Surrogate-model predictions

We ran ML-estimated r2SCAN+rVV10 on MgCl₂(0001) (P-3m1) on a NiBr₂(0001) (R-3m) substrate and found that its separation work is 0.23 J m⁻².
We ran ML-estimated r2SCAN+rVV10 on the interface between NiAl(110) and Zr-terminated ZrB₂(0001) (remark: this method has passed no lab check, and failed one on pairs that react) and found that its ideal work of separation (W_sep) is 4.08 J m⁻².
We ran ML-estimated r2SCAN+rVV10 on Ti₂GaN(10-11) (P6₃/mmc) on a Ni₃C(10-14) (R-3c) substrate and found that its separation work is 3.84 J m⁻².
When TlInSe₂(100) (I4/mcm) on a Na₂HgO₂(001) (I4/mmm) substrate is calculated with ML-estimated r2SCAN+rVV10, the separation work is 0.22 J m⁻².
When ZnGa₂Te₄(100) (I-4) on a MgO(100) (Fm-3m) substrate is calculated with ML-estimated r2SCAN+rVV10, the separation work is 0.23 J m⁻².
When ZrB₁₂(100) (Fm-3m) on a HoTl(110) (Pm-3m) substrate is calculated with ML-estimated r2SCAN+rVV10, the separation work is 2.97 J m⁻².
We ran ML-estimated r2SCAN+rVV10 on RbLaO₂(0001) (R-3m) on an AgCu₂PS₄(010) (Pmn2₁) substrate and found that its separation work is 0.3 J m⁻².
When the interface between W(110) and TaSi₂(10−11) is calculated with ML-estimated r2SCAN+rVV10 (remark: this method has passed no lab check, and failed one on pairs that react), the ideal work of separation (W_sep) is 4.53 J m⁻².
When Cmc21 BaZnF4(010) on Pnma LaScO3(100) is calculated with ML-estimated r2SCAN+rVV10, the separation work is 1.03 J m⁻².
When AuZn(111) (Pm-3m) on an YGa₂(10-11) (P6/mmm) substrate is calculated with ML-estimated r2SCAN+rVV10, the separation work is 2.37 J m⁻².
When LaCuO₃(01-12) (R-3c) on a MoO₃(100) (Pnma) substrate is calculated with ML-estimated r2SCAN+rVV10 (remark: this method failed a lab check: work of separation), the separation work is 1 J m⁻².
When Cmcm NiB(110) on I4/mcm W5Si3(100) is calculated with ML-estimated r2SCAN+rVV10, the separation work is 3.4 J m⁻².